Crystal; Symmetry; System; Method; Remark; Result
a-ZrInTe2; -; -; ML-r²SCAN+rVV10; a learned potential made the glass; ΔE_f -0.47 eV/atom
C12H18BrYO3; P-1; -; ML-HSE06; -; estimated band gap E_g 4.82 eV
Ga7Y2La5O21; R3; neutral Y vacancy, Y-rich regime; ML-r²SCAN; -; formation energy 13.37 eV
Ru3CuGa2; P21/m; -; ML-HSE06; -; estimated band gap E_g 0.00 eV
CeAgSc; P-62m; Ag and Sc on each other's sites, charge: 0; ML-r²SCAN; -; energy cost of swapping two nearby atoms 0.93 eV
Mg2AsN3; Cmc21; -; ML-HSE06; without LO-TO splitting; highest optical phonon frequency at Γ 856 cm^-1
NaKS; P4/nmm; -; ML-r²SCAN; -; effective mass of holes 2.51 mₑ
Sc0.8Mg0.2O1.4 on a GaP substrate; -; -; ML-r²SCAN with hybrid band edges; "a learned potential made the glass; this method failed a lab check"; conduction-edge offset (barrier for electrons) 1.43 eV